Surrogate-model predictions

Crystal & Method & W$_{sep}$ [J/m2] \\
\hline
Mo(100)/Bi$_{2}$Ru$_{2}$O$_{7}$(100) & estimated r2SCAN+rVV10 & 3.91 \\
HfO$_{2}$(010) [Pbca]/ilmenite-type CaSnO$_{3}$(01$\bar{1}$2) & estimated r2SCAN+rVV10 & 1.8 \\